Surrogate-model predictions

[estimated HSE06] β-Ga2O3, Mg substituting for Ga next to Y replacing a Ga atom: binding energy (attraction positive) for Mg_Ga(-1) + Y_Ga(0) → Mg_Ga–Y_Ga(-1) = 0.04 eV
[surrogate r2SCAN] TiN (space group Fm-3m), O substituting Ti and migrating via a Ti vacancy, rock-salt: rate-limiting migration barrier = 4.23 eV